Learned estimates of DFT results for possibly hypothetical materials (not calculations).

Q: What does ML-r2SCAN+rVV10 give for 63.9Al2O3-24.6TiO2-11.5HfO2 glass (mol%) (remark: a learned potential made the glass)?
A: The elastic modulus (E) is 158 GPa.

Task: estimate the ML-r2SCAN+rVV10 result for AsAtBr (space group C2).
Answer: mh* 0.74 mₑ